Surrogate-model predictions

| Crystal | Method | Remark | W_sep [J m-2] |
|---|---|---|---|
| Pm-3m Ti3InN(100) on a Pm-3m NiAl(111) substrate | ML-r2SCAN+rVV10 | - | 3.44 |
| Fm-3m Ac(100) on a P63/mmc MnSb(10-10) substrate | ML-r2SCAN+rVV10 | - | 1.99 |
| P-6m2 ZrTe(11-20) on an I4/mmm Tb2O2Te(101) substrate | ML-r2SCAN+rVV10 | this method failed a lab check: work of separation | 1.4 |
| I41md NbAs(001) on P63/mmc TiSe(10-10) | ML-r2SCAN+rVV10 | - | 3.26 |
| I4/mmm NbGa3(101) on Cmcm DyCl3(001) | ML-r2SCAN+rVV10 | this method failed a lab check: work of separation | 0.63 |
| Pm-3m ThRh3(100) on an I4/mmm Ba3In2O6(001) substrate | ML-r2SCAN+rVV10 | this method failed a lab check: work of separation | 2.03 |
| Fm-3m Ir(100) on a R-3m KLuS2(10-14) substrate | ML-r2SCAN+rVV10 | this method failed a lab check: work of separation | 1.49 |
| P4/mmm BaNb4O6(001) on an I-42d MgSiAs2(101) substrate | ML-r2SCAN+rVV10 | this method failed a lab check: work of separation | 0.97 |
| Pb(001) on B-ended HfB2(0001) (aluminium diboride structure) | ML-r2SCAN+rVV10 | this method has passed no lab check, and failed one on pairs that react | 2.02 |
| Fm-3m ThN(100) on a P63/mcm Ta5N6(0001) substrate | ML-r2SCAN+rVV10 | - | 2.19 |
| P6/mmm LaGa2(0001) on a Fm-3m PbF2(111) substrate | ML-r2SCAN+rVV10 | this method failed a lab check: work of separation | 1.98 |
| I4/mmm Mn2Au(001) on Fm-3m PbTe(100) | ML-r2SCAN+rVV10 | this method failed a lab check: work of separation | 1.74 |
| P63/mmc Lu(10-11) on a Fm-3m PaN(111) substrate | ML-r2SCAN+rVV10 | - | 3.54 |
| Pm-3m Ni3Si(111) on a R-3c InF3(0001) substrate | ML-r2SCAN+rVV10 | this method failed a lab check: work of separation | 0.9 |
| Cmcm YGe(010) on a P63/mcm Sc5Si3(10-10) substrate | ML-r2SCAN+rVV10 | - | 2.18 |
| Pm-3m ScRh3(110) on a P63/mmc Hf3Al3C5(0001) substrate | ML-r2SCAN+rVV10 | - | 4.25 |
| P63/mcm Ta5N6(0001) on a Fm-3m Xe(100) substrate | ML-r2SCAN+rVV10 | this method failed a lab check: work of separation | 0.29 |
| Pnma PdGe(101) on Cmcm TiSi2(010) | ML-r2SCAN+rVV10 | - | 2.74 |
| I4/mmm NbGa3(001) on a P21/m HfSe3(101) substrate | ML-r2SCAN+rVV10 | this method failed a lab check: work of separation | 1.79 |
| Fm-3m Rh(100) on a C2/m CoGe(100) substrate | ML-r2SCAN+rVV10 | - | 3.95 |
| Pmmn Cu3Al(021) on a Fm-3m LuS(100) substrate | ML-r2SCAN+rVV10 | - | 1.84 |
| I-42d ZnCN2(110) on a R-3m LiRhO2(0001) substrate | ML-r2SCAN+rVV10 | - | 0.63 |
| Fm-3m Al(111) on a P-3m1 Tm2O2S(0001) substrate | ML-r2SCAN+rVV10 | this method failed a lab check: work of separation | 1.43 |
| Cmc21 Al4CO4(010) on a C2/c SrAl4O7(100) substrate | ML-r2SCAN+rVV10 | - | 0.98 |